Machine-learning estimates, not calculations

{"compound": "fluorite CaF2", "system": "Sr replacing a Ca atom next to a Co_i interstitial", "method": "ML-predicted HSE06", "remark": "shallow levels aren't counted", "(0/-1) level measured from the valence band maximum [eV]": 8.26}